Approximate values from a learned model for known or invented materials (not calculations).

ML-r²SCAN run on strontium orthosilicate in Pnma finished: electron Fröhlich coupling constant = 2.48
ML-r²SCAN+rVV10 and r²SCAN run on SrAg2SiSe3S in P1 finished: electron Fröhlich coupling constant = 1.02
ML-r²SCAN run on SrZnGaF7 in P21/c finished: electron Fröhlich coupling constant = 4.4
ML-r²SCAN run on ScGaHfO5 in I4/mmm finished: electron Fröhlich coupling constant = 2.21